formula & symmetry & method & work function [eV] \\
\hline
(11$\bar{2}$4) hexagonal Mg$_2$Al surface & P6$_3$/mmc & ML-r2SCAN meta-GGA & 3.80 \\
(10$\bar{1}$0) hexagonal Mg$_2$Ge surface & P$\bar{6}$2m & ML-r2SCAN meta-GGA & 3.43 \\